Machine-learning estimates, not calculations

Fm3̄m neodymium monotelluride (100)/P2₁/m PbTi₃O₇ (001) by estimated r2SCAN+rVV10 (remark: this method failed a lab check: work of separation) → interface separation energy 1.48 J m-2
I4/mmm Sr₄P₂O (001)/I4/mmm Ba₂ZrO₄ (001) by estimated r2SCAN+rVV10 → interface separation energy 0.71 J m-2
interface between copper (001) and gallium nitride (101̄0) by estimated r2SCAN+rVV10 (remark: this method failed its lab check) → work of interfacial separation per unit area 2.05 J m-2
interface between lanthanum (001) and vanadium monoboride (111) by estimated r2SCAN+rVV10 (remark: this method has passed no lab check, and failed one on pairs that react) → work of interfacial separation per unit area 2.89 J m-2
P6₃/mmc potassium antimonide (0001)/Fm3̄m sodium sulfide (111) by estimated r2SCAN+rVV10 → interface separation energy 0.31 J m-2
P6₃/mcm Sc₅Ge₃ (101̄0)/Pnnm indium monosulfide (100) by estimated r2SCAN+rVV10 (remark: this method failed a lab check: work of separation) → interface separation energy 2.56 J m-2
Fm3̄m cesium hexafluorogermanate (111)/I4₁/amd lutetium orthovanadate (100) by estimated r2SCAN+rVV10 → interface separation energy 0.23 J m-2
Pmn2₁ Cu₂HgSiS₄ (010)/Fm3̄m strontium oxide (100) by estimated r2SCAN+rVV10 → interface separation energy 0.44 J m-2
Fm-3m Co(111) on P3121 AlPO4(0001) by estimated r2SCAN+rVV10 (remark: this method failed a lab check: work of separation) → interface separation energy 1.48 J m-2
I4/mmm molybdenum disilicide (101)/P2₁/c arsenic trisulfide (010) by estimated r2SCAN+rVV10 (remark: this method failed a lab check: work of separation) → interface separation energy 1.27 J m-2
Pm-3m TmAu(100) on P4/mmm TiAl(110) by estimated r2SCAN+rVV10 → interface separation energy 2.82 J m-2
P6₃/mmc AuSn (0001)/P6₃/mmc holmium (101̄1) by estimated r2SCAN+rVV10 → interface separation energy 3.24 J m-2